# Output of a DFT surrogate for possibly hypothetical materials (not calculations)

- ordered Hg₀.₂Cd₀.₈Se (space group R3m, no. 160): ML-r2SCAN+rVV10 electron effective mass 0.071 mₑ
- Bi₂MgSe₄ (space group R3̄m, no. 166), point defect Hᵢ: ML-DD-RSH-CAM (remark: further charges may be stable) transition level ε(-/0) measured from the VBM 1.10 eV